These calculated values have been blurred a little, so none is exact

monoclinic ZrO2 (P21/c), La substituting for Zr directly beside Ca on the Zr sublattice by approximate HSE06 (remark: the host may rearrange around Ca_Zr–La_Zr(-1)) => CBM-referenced depth of ε(-1/-3) 3.12 eV
CuAu-I ordered InGaAs2, S_As-V_As pair, an ordered alloy by approximate HSE06 => +2/0 level below the conduction band minimum -0.16 eV
wurtzite ZnO, Cl_O-Sn_Zn complex by approximate HSE06 => E_C − ε(+3/+1) 0.6 eV
4H-SiC, nearest-neighbor pair of a Be atom occupying a Si site and B substituting for Si by approximate HSE06 => charge transition level (-2/-3) below the conduction band minimum 1.68 eV
Si2N2O (Cmc21), complex of P on the Si site and an extra, interstitial H atom by approximate HSE06 (remark: P_Si–H_i(+2) is lower with its parts further apart) => charge transition level (+2/0) below the conduction band minimum 4.68 eV
silicon, Zn in place of one Si atom by approximate HSE06 => transition level below conduction band (-1/-2) 0.6 eV